Estimates, from a fitted model

For each compound: ML-estimated highest zone-centre phonon frequency [cm⁻¹]; ML-estimated mean atomic volume [Å^3]; ML-estimated melting point [kelvin]; ML-estimated Debye temperature [K]
Ca₆Ge₃CuI₆O₁₀ 851 21.7 1400 240
PAgSe₂O₈ 1094 13.51 710 290
tetragonal SnZn₂S₄ (#121) 356 22.5 1300 280
Cu₃TaSb₈Te₄Se₃ 217 26.8 910 190
Li4Mn2InF21 703 12.05 490 310
AgVLi₂Se₄ 418 25.1 890 160
V₂Mn₂CaO₈ 886 12.65 1500 450
K₁.₉₉₆Mn₀.₀₀₄O₂ 777 19.14 890 290
Ti₀.₂Sc₀.₈N 619 10.82 3000 840
GdSb₅ 175 28.9 1000 190
Na₀.₉₆K₀.₀₄Se 261 26.4 860 220
CuSb2Mo4O12 827 12.11 1300 410
Al₂PrSi₂ 405 21.2 1400 370
PdO₂Cs₂ 525 21.7 1100 200
H₂IrC₃N₄ 3603 13.85 570 240
K4Sb3Cl3O11 838 19.29 850 230